Machine-learning estimates, not calculations

With ML-estimated r2SCAN+rVV10, we obtain for MgAl2O4(100) (Fd-3m) with a V3B2(201) (P4/mbm) overlayer (remark: this method failed a lab check: work of separation) a work of separation W_sep of 2.71 J m⁻². With ML-estimated r2SCAN+rVV10, we obtain for TiN(001) with a Pt(001) overlayer (remark: this method has passed no lab check, and failed one on pairs that react) a work of separation W_sep of 3.08 J m⁻². Calculations on NbN(10-12) (P-6m2) with a TiW(110) (Fd-3m) [bcc (110)] overlayer with ML-estimated r2SCAN+rVV10 yield a work of separation W_sep of 4.61 J m⁻². Calculations on PdCu3(100) (Pm-3m) with a VB2(10-12) (P6/mmm) overlayer with ML-estimated r2SCAN+rVV10 yield a work of separation W_sep of 3.72 J m⁻². With ML-estimated r2SCAN+rVV10, we obtain for R-3m Ti8C5(0001) on P6/mmm YGa2(10-11) a work of separation W_sep of 3.18 J m⁻². Calculations on LiCl(100) (Fm-3m) with a MgAu(110) (Pm-3m) overlayer with ML-estimated r2SCAN+rVV10 (remark: this method failed a lab check: work of separation) yield a work of separation W_sep of 0.34 J m⁻². Calculations on PtGe2(110) (Pnnm) with a Cu(100) (Fm-3m) overlayer with ML-estimated r2SCAN+rVV10 yield a work of separation W_sep of 2.23 J m⁻². Calculations on SrCuAs(0001) (P6_3/mmc) with a PdCoO2(01-15) (R-3m) overlayer with ML-estimated r2SCAN+rVV10 (remark: this method failed a lab check: work of separation) yield a work of separation W_sep of 1.71 J m⁻². Calculations on Ti3AlN(100) (Pm-3m) with a Cr3C2(100) (Pnma) overlayer with ML-estimated r2SCAN+rVV10 yield a work of separation W_sep of 4.56 J m⁻². With ML-estimated r2SCAN+rVV10, we obtain for GdScO3(001) (Pnma) with a HfRu(110) (Pm-3m) overlayer (remark: this method failed a lab check: work of separation) a work of separation W_sep of 2.81 J m⁻². With ML-estimated r2SCAN+rVV10, we obtain for RbLaO2(0001) (R-3m) with a VP(10-10) (P6_3/mmc) overlayer (remark: this method failed a lab check: work of separation) a work of separation W_sep of 0.37 J m⁻². With ML-estimated r2SCAN+rVV10, we obtain for CsAu(100) (Pm-3m) with an AgAlO2(10-10) (P6_3/mmc) overlayer a work of separation W_sep of 0.75 J m⁻².